# Predictions of a model fitted to DFT for possibly hypothetical materials (not simulated directly)

When a (1110)-oriented surface of Li₈GeO₃N₂ in I4̄m2, #119 is calculated with ML-r2SCAN, the ionization energy is 3.44 eV. When a (100)-oriented surface of lanthanum mononitride in P4/nmm, #129 is calculated with ML-r2SCAN+rVV10, the ionization energy is 2.64 eV. We ran ML-r2SCAN on a (101)-oriented surface of RhAlCl₆ in Pnna, #52 and found that its ionization energy is 7.24 eV. When the (010) surface of SnSiS3 in P-1 is calculated with ML-r2SCAN, the ionization energy is 5.77 eV. We ran ML-r2SCAN on a (101̄)-oriented surface of BiGeNbO₆ in C2/m, #12 and found that its ionization energy is 6.88 eV. When a (041)-oriented surface of MgGaAlO₄ in Cmcm, #63 is calculated with ML-r2SCAN, the ionization energy is 6.61 eV. We ran ML-r2SCAN+rVV10 on a (134̄4)-oriented surface of Y₆MoO₁₂ in R3̄, #148 and found that its ionization energy is 5.78 eV. We ran ML-r2SCAN+U on a (0001)-oriented surface of CeNi(FeO₃)₂ in R3̄, #148 and found that its ionization energy is 5.28 eV. We ran ML-r2SCAN on the (01-1) surface of YAg8Ga7O16 in P1 and found that its ionization energy is 5.66 eV. We ran ML-r2SCAN on the (10-1) surface of Na3ScRh2O6 in C2/m and found that its ionization energy is 3.59 eV. We ran ML-r2SCAN+rVV10 on the (0001) surface of LiWO2 in P63/mmc and found that its ionization energy is 1.59 eV. When a (010)-oriented surface of In₂GaPS₃ in Cm, #8 is calculated with ML-r2SCAN+rVV10, the ionization energy is 6.06 eV. We ran ML-r2SCAN+rVV10 on a (621̄)-oriented surface of AgZnInSe₃ in Cm, #8 and found that its ionization energy is 5.76 eV. We ran ML-r2SCAN+rVV10 on a (010)-oriented surface of Ga₃In₂O₅(OH)₅ in Pnma, #62 and found that its ionization energy is 6.16 eV. We ran ML-r2SCAN on the (001) surface of TbPO4 in C2/c (remark: 4f levels left out) and found that its ionization energy is 7.31 eV. When a (010)-oriented surface of ScBi₂Cl₃O₃ in Cm, #8 is calculated with ML-r2SCAN+D4, the ionization energy is 6.99 eV.